Estimates, from a fitted model

# ML-estimated hardness [GPa]; ML-estimated Debye temperature Θ_D [kelvin]; ML-estimated incompressibility [GPa]
orthorhombic YNi$_4$Cr (Pbam) | 5.1, 390, 148
Mg$_2$Cd$_{11}$ | 0.95, 198, 48.4
Zr$_6$Si$_3$C$_5$ | 8.5, 575, 172
orthorhombic Li$_3$BiS$_3$ (P2$_1$2$_1$2$_1$) | 1.48, 265, 31.4
Pt$_{0.99}$Co$_{0.0024}$Pd$_{0.0776}$Se$_2$ | 1.50, 205, 52
AlCu$_5$Sn$_2$ | 4.70, 294, 101
Ce3Y13O24 | 9.0, 455, 141
Mn1.935Fe0.215Ir5B2 | 7.2, 303, 267
HfZrMoC3 | 21.1, 616, 255
RbTa$_2$PSe$_{10}$ | 1.72, 148, 18.8
trigonal Nb$_{0.0408}$S$_2$Ti$_{0.9792}$ (P$\bar{3}$m1) | 1.67, 328, 45.4
NdIn₃Sb | 1.74, 170, 53
Se$_{0.02}$Tb$_{0.98}$ | 0.54, 174, 40.0
Nb$_{0.81}$Hf$_{0.19}$N | 20.0, 513, 306
Ca2AuB6 | 16.1, 626, 142
Nb0.27Ti0.03Mo0.69Mn2.01 | 8.8, 425, 180